{"compound": "Ga3S6Y", "space_group": "P21/m", "method": "ML-DFT (r2SCAN)", "predicted least direct gap slope with log volume [eV]": -2.53}
{"compound": "LiFeCr2O8", "space_group": "P-3m1", "method": "ML-r2SCAN+U", "predicted least direct gap slope with log volume [eV]": 0.72}
{"compound": "As3BiS6", "space_group": "P21/m", "method": "ML-r2SCAN+rVV10", "predicted least direct gap slope with log volume [eV]": -0.67}
{"compound": "C12H14ZnCl4O4", "space_group": "Fdd2", "method": "ML-r2SCAN+rVV10", "predicted least direct gap slope with log volume [eV]": 0.82}
{"compound": "Al2P2SZn", "space_group": "Pca21", "method": "ML-r2SCAN+rVV10", "predicted least direct gap slope with log volume [eV]": 1.79}
{"compound": "NiS7Sc3Si", "space_group": "P1", "method": "ML-DFT (r2SCAN)", "predicted least direct gap slope with log volume [eV]": 1.59}
{"compound": "BiGa12O24Ta", "space_group": "R-3", "method": "ML-DFT (r2SCAN)", "predicted least direct gap slope with log volume [eV]": -3.55}
{"compound": "As2BaO6", "space_group": "P21/c", "method": "ML-DFT (r2SCAN)", "predicted least direct gap slope with log volume [eV]": -4.95}
{"compound": "Br5La2", "space_group": "P21/m", "method": "ML-r2SCAN+rVV10", "predicted least direct gap slope with log volume [eV]": 0.54}
{"compound": "C12H8CeN2O5", "space_group": "P-1", "method": "ML-r2SCAN+rVV10", "predicted least direct gap slope with log volume [eV]": -0.16}
{"compound": "Cu3O16Sc6Sr2Ti", "space_group": "Cmmm", "method": "ML-DFT (r2SCAN)", "predicted least direct gap slope with log volume [eV]": 0.21}
{"compound": "C6H10LaBeO11", "space_group": "Cc", "method": "ML-r2SCAN+U+rVV10", "predicted least direct gap slope with log volume [eV]": 0.49}
{"compound": "CrF6Sn2", "space_group": "P-1", "method": "ML-r2SCAN+U+rVV10", "predicted least direct gap slope with log volume [eV]": 2.09}
{"compound": "CoOF", "space_group": "Pmn21", "method": "ML-r2SCAN+U", "predicted least direct gap slope with log volume [eV]": 0.66}
{"compound": "RbSnF3", "space_group": "R-3c", "method": "ML-DFT (r2SCAN)", "predicted least direct gap slope with log volume [eV]": 3.70}
{"compound": "Zn3Cd12SiO17", "space_group": "P-1", "method": "ML-DFT (r2SCAN)", "predicted least direct gap slope with log volume [eV]": -1.17}
{"compound": "C9H9ClAgN5", "space_group": "P-1", "method": "ML-r2SCAN+rVV10", "predicted least direct gap slope with log volume [eV]": 1.25}
{"compound": "MgMnO7V2", "space_group": "C2", "method": "ML-r2SCAN+U", "predicted least direct gap slope with log volume [eV]": 5.15}
{"compound": "CeO7Pa2", "space_group": "R-3m", "method": "ML-DFT (r2SCAN)", "predicted least direct gap slope with log volume [eV]": -2.72}
{"compound": "ordered Al0.5In0.5Ag2BiS4", "space_group": "P-1", "method": "ML-DFT (r2SCAN)", "predicted least direct gap slope with log volume [eV]": 1.79}
{"compound": "ordered Ba4Te0.4Se0.6N2", "space_group": "P1", "method": "ML-DFT (r2SCAN)", "predicted least direct gap slope with log volume [eV]": 0.36}
{"compound": "Al15CrN16", "space_group": "P3m1", "method": "ML-DFT (r2SCAN)", "predicted least direct gap slope with log volume [eV]": -0.27}
{"compound": "Cl9Ge5", "space_group": "R-3", "method": "ML-DFT (r2SCAN)", "predicted least direct gap slope with log volume [eV]": 0.47}
{"compound": "GeMgN4Sr3", "space_group": "Pnna", "method": "ML-DFT (r2SCAN)", "predicted least direct gap slope with log volume [eV]": -4.60}
{"compound": "C9H13ClRuO2Nb", "space_group": "P-1", "method": "ML-r2SCAN+rVV10", "predicted least direct gap slope with log volume [eV]": 0.19}
{"compound": "C12H8Cl2N4Ni", "space_group": "Fdd2", "method": "ML-r2SCAN+rVV10", "predicted least direct gap slope with log volume [eV]": 1.46}
{"compound": "Li3TaSe4", "space_group": "P-43m", "method": "ML-r2SCAN+rVV10", "predicted least direct gap slope with log volume [eV]": 0.45}
{"compound": "CN5O2Tl", "space_group": "C2/c", "method": "ML-DFT (r2SCAN)", "predicted least direct gap slope with log volume [eV]": 1.37}
{"compound": "Ni2S3Tl", "space_group": "P-3m1", "method": "ML-DFT (r2SCAN)", "predicted least direct gap slope with log volume [eV]": 3.00}
{"compound": "AlFeAgF8", "space_group": "P-1", "method": "ML-r2SCAN+U", "predicted least direct gap slope with log volume [eV]": -0.13}
{"compound": "In2NbO5", "space_group": "Pna21", "method": "ML-r2SCAN+U", "predicted least direct gap slope with log volume [eV]": -0.11}
{"compound": "BiO5PSr", "space_group": "P-1", "method": "ML-DFT (r2SCAN)", "predicted least direct gap slope with log volume [eV]": -0.92}